Estimates, from a fitted model

ML-estimated Debye temperature [kelvins]:
Ba0.95Ca0.05Pb3 | 130
LaMnIn4Ge2 | 217
LaSiAsO | 292
ScV2 | 276
La1.2Sr2.565Ba0.135RuO7.31 | 374
Ba3Nb2CdS9 (P-3m1) | 255
Zr2.45Ni2Sn0.55 | 311
La3Ce2Al4Ge13 | 269